Estimated by a model fitted to DFT

compound & method & remark & result \\
\hline
TiAl(101) on top of PdSi(011) & estimated r2SCAN+rVV10 & this method has passed no lab check, and failed one on pairs that react & ideal work of separation (W$_{sep}$) 2.96 J m-2 \\
tetragonal MoO$_2$(100) grown on orthorhombic SrCaGe(100) & estimated r2SCAN+rVV10 & this method failed a lab check: work of separation & separation work 1.64 J m-2 \\
cubic Ca(110) grown on tetragonal Zn$_3$P$_2$(001) & estimated r2SCAN+rVV10 & this method failed a lab check: work of separation & separation work 1.91 J m-2 \\
hexagonal AuSn(0001) grown on C15 YRh$_2$(110) & estimated r2SCAN+rVV10 & - & separation work 3.17 J m-2 \\
rhombohedral PdCoO$_2$(01$\bar{1}$2) grown on cubic RbCl(110) & estimated r2SCAN+rVV10 & this method failed a lab check: work of separation & separation work 0.46 J m-2 \\
monoclinic Ta$_6$S(001) grown on rhombohedral GeTe(11$\bar{2}$0) & estimated r2SCAN+rVV10 & this method failed a lab check: work of separation & separation work 3.07 J m-2 \\
Cu(111) on top of Al-terminated Ti$_2$AlC(0001) & estimated r2SCAN+rVV10 & this method has passed no lab check, and failed one on pairs that react & ideal work of separation (W$_{sep}$) 3.21 J m-2 \\
I4/mmm Na2HgO2(001) on Fm-3m K2SnCl6(100) & estimated r2SCAN+rVV10 & - & separation work 0.2 J m-2 \\
cubic Laves phase PrPt$_2$(110) grown on tetragonal AlInP$_2$(112) [zincblende (110)] & estimated r2SCAN+rVV10 & this method failed a lab check: work of separation & separation work 2.16 J m-2 \\
orthorhombic BaPd(010) grown on tetragonal Zr$_2$Ni(110) & estimated r2SCAN+rVV10 & - & separation work 1.66 J m-2 \\
1T-PdTe$_2$(0001) grown on D03 Fe$_3$Al(111) & estimated r2SCAN+rVV10 & - & separation work 2.79 J m-2 \\
I4/mmm Gd2BiO2(001) on P4/mmm TiAlN2(001) [rock salt (100)] & estimated r2SCAN+rVV10 & - & separation work 1.89 J m-2 \\
tetragonal MoO$_2$(100) grown on tetragonal NbP(001) & estimated r2SCAN+rVV10 & - & separation work 3.06 J m-2 \\
hexagonal NbAu$_2$(11$\bar{2}$0) grown on bcc Li(110) & estimated r2SCAN+rVV10 & - & separation work 2.6 J m-2 \\
I4/mmm Sr4P2O(101) on P-3m1 Ge2As2Te5(0001) & estimated r2SCAN+rVV10 & - & separation work 0.7 J m-2 \\
orthorhombic Ca$_2$Ge(100) grown on tetragonal YPO$_4$(110) & estimated r2SCAN+rVV10 & - & separation work 0.72 J m-2 \\
rock-salt InTe(100) grown on hexagonal NbN(10$\bar{1}$0) & estimated r2SCAN+rVV10 & - & separation work 0.63 J m-2 \\
Fm-3m Pt(111) on I4/mmm SrO2(001) & estimated r2SCAN+rVV10 & this method failed a lab check: work of separation & separation work 0.84 J m-2 \\
orthorhombic Ta$_5$B$_6$(010) grown on cubic YB$_6$(110) & estimated r2SCAN+rVV10 & - & separation work 3.81 J m-2 \\
Pt(001) on top of rutile-structured SiO$_2$(110) & estimated r2SCAN+rVV10 & this method failed a lab check: a work of adhesion's change between two substrates & ideal work of separation (W$_{sep}$) 0.95 J m-2 \\
cubic TaIr$_3$(100) grown on kesterite Cu$_2$ZnSnS$_4$(100) & estimated r2SCAN+rVV10 & this method failed a lab check: work of separation & separation work 3.04 J m-2 \\
tetragonal TaTe$_4$(110) grown on fcc Pt(111) & estimated r2SCAN+rVV10 & - & separation work 1.56 J m-2 \\
hexagonal SrAg$_5$(0001) grown on rhombohedral NaBiO$_3$(0001) & estimated r2SCAN+rVV10 & this method failed a lab check: work of separation & separation work 2.48 J m-2 \\
Pm-3m Sc3InN(110) on R-3m TlBiS2(10-14) & estimated r2SCAN+rVV10 & this method failed a lab check: work of separation & separation work 1.99 J m-2 \\